Machine-learning estimates, not calculations

We ran surrogate r2SCAN+rVV10 on tetragonal W5Si3(110) on top of fcc Pt(111) and found that its ideal work of separation is 5.12 J m⁻².